Within ML-HSE, RhPO4 (space group Cmcm) is found to have a formation energy per atom of -1.69 eV atom⁻¹. Within ML-r²SCAN, the Ti3W(001) surface (space group P21/m) is found to have a γ_surf of 1.71 J/m2.